CsIn2SbAs (space group Pnma) | ML-r²SCAN+rVV10 | ΔE$_f$ -0.41 eV per atom
lutetium cobalt oxide (space group Pnma, #62) | ML-r2SCAN | static k value 15.7
Sn$_{0.67}$Ge$_{0.18}$Ga$_{0.07}$Hf$_{0.08}$O$_{1.96}$ glass | ML-r2SCAN (remark: a learned potential made the glass) | static dielectric constant ε$_0$ 13.8
FeAl$_2$Ge (space group Immm, #71) | ML-r2SCAN | ΔE$_f$ -0.03 eV per atom
(0 0 1) C$_5$H$_5$N$_2$NaO$_4$ surface (space group P$\bar{1}$, #2) | ML-r²SCAN+rVV10 | surface energy 0.22 J/m^2
As$_{0.22}$Te$_{0.64}$S$_{0.14}$ glass | an ML model of a learned potential | mass density ρ$_m$ 5.21 g/cm³
(21$\bar{3}$1) K$_2$AgSbS$_4$ surface (space group R3m, #160), from the bulk band edges | ML-HSE06 | ionization potential 4.90 eV
AgSr$_2$SbTe$_4$ (space group I$\bar{4}$, #82) | ML-HSEsol | predicted VBM–CBM gap 1.18 eV